Surrogate-model predictions

| Crystal | Theory | Remark | Work of separation [J m-2] |
|---|---|---|---|
| P3121 GaPO4(10-10) on P4/nmm LaCuOSe(100) | ML-estimated r2SCAN+rVV10 | - | 0.72 |
| P-AuBr(001) on triclinic HfZrO4(101) [baddeleyite (-101)] | ML-estimated r2SCAN+rVV10 | - | 0.31 |
| tetragonal Mn2Au(001) on cubic MgAu(110) | ML-estimated r2SCAN+rVV10 | - | 2.19 |
| hexagonal C(0001) on orthorhombic In4Se3(100) | ML-estimated r2SCAN+rVV10 | this method failed a lab check: work of separation | 0.3 |
| hexagonal Zn(0001) on TiSi2(021) (Cmcm) | ML-estimated r2SCAN+rVV10 | - | 1.57 |
| P4/mmm FePt(001) on R-3 La4Ti3O12(10-14) | ML-estimated r2SCAN+rVV10 | this method failed a lab check: work of separation | 1.35 |
| β′-NbRu(110) on rhombohedral NaInS2(10-14) | ML-estimated r2SCAN+rVV10 | this method failed a lab check: work of separation | 2.12 |
| Im-3m W(111) on Pm-3m TiTc(111) | ML-estimated r2SCAN+rVV10 | - | 8.31 |